Estimated by a model fitted to DFT

Q: What does estimated HSE06 give for an As_B substitution paired with substitutional Be on the B sublattice in bulk hexagonal BN?
A: The equilibrium binding energy at mid-gap is 1.36 eV.

Task: estimate the ML-predicted HSE06 result for the nearest-neighbour pair of a single N vacancy and F at a site normally held by N in wurtzite GaN.
Answer: binding energy of the complex formed via F_N(0) + v_N(+1) → F_N–v_N(+1) 0.74 eV

Q: What does ML-estimated HSE06 give for the 1NN complex of Fe at an interstitial site with the Bi_Si substitutional defect in SiGe, ordered as zinc blende (the real alloy is random)?
A: The binding energy (positive if they attract) (Bi_Si(-1) + Fe_i(0) → Bi_Si–Fe_i(-1)) is 0.23 eV.

Task: estimate the ML-estimated HSE06 result for Sn on Mo's site next to interstitial Mn in 2H-MoS2 [P63/mmc].
Answer: binding energy associated with Sn_Mo(-2) + Mn_i(+2) → Sn_Mo–Mn_i(0) 1.99 eV

Q: What does ML-HSE06 give for Ge occupying one Si site adjacent to interstitial Mn in 4H-SiC [P63mc]?
A: The binding energy for all-neutral constituents is -0.01 eV.

Q: What does estimated HSE06 give for the Mg_Ga substitutional defect immediately neighbouring one Ga atom in an interstitial position in beta-Ga2O3 [C2/m]?
A: The energy lowering upon pairing, Mg_Ga(-1) + Ga_i(+3) → Mg_Ga–Ga_i(+2) is 2 eV.

Task: estimate the estimated HSE06 result for Ag on Si's site next to In on Si's site in diamond cubic Si [Fd-3m].
Answer: binding energy (positive if they attract) (Fermi level at mid-gap) 0.97 eV

Task: estimate the ML-predicted HSE06 result for the nearest-neighbour configuration of Ti occupying one Ga site and Ta on the Zn sublattice in InGaZnO4 [P2/m] (an ordered alloy).
Answer: Fermi-level-dependent binding energy at the valence band's top -0.72 eV

Task: estimate the ML-predicted HSE06 result for a Zr atom occupying a Zn site paired with interstitial Zn in wurtzite ZnO.
Answer: binding energy (positive if they attract) (Zr_Zn(+2) + Zn_i(+2) → Zr_Zn–Zn_i(+4)) -1.74 eV

Q: What does estimated HSE06 give for Al on Hf's site next to W on Hf's site in Hf0.5Zr0.5O2 in hafnia's polar orthorhombic form, with Hf and Zr in alternate (001) planes?
A: The binding energy (positive if they attract) (between neutral defects) is 2.77 eV.

Q: What does estimated HSE06 give for the Cl_i-Fe_i complex in zinc-blende ZnSe [F-43m]?
A: The binding energy evaluated at the valence band's top is -0.21 eV.

Q: What does surrogate HSE06 give for the first-neighbour pair formed by W occupying one In site and a single Ca atom replacing In in bixbyite In2O3 [Ia-3]?
A: The association energy for Ca_In(-1) + W_In(+3) → Ca_In–W_In(+2) is 1.35 eV.

Task: estimate the ML-predicted HSE06 result for Ga at an As site next to substitutional Na on the Ga sublattice in zinc-blende GaAs [F-43m].
Answer: binding energy (positive if they attract) (Ga_As(+1) + Na_Ga(-1) → Ga_As–Na_Ga(0)) 1.37 eV

Task: estimate the ML-HSE06 result for the In_Ge-C_i complex in tetragonal GeO2.
Answer: binding energy in the neutral charge state 3.41 eV

Task: estimate the ML-predicted HSE06 result for B on Si's site next to Te on O's site in orthorhombic Si2N2O.
Answer: fixed-charge binding energy (q = -1) 0.97 eV

Q: What does estimated HSE06 give for substitutional Ta on the Hf sublattice paired with an extra, interstitial Cu atom in monoclinic HfO2 [P21/c]?
A: The complex binding energy, Ta_Hf(0) + Cu_i(0) → Ta_Hf–Cu_i(0) is 0.66 eV.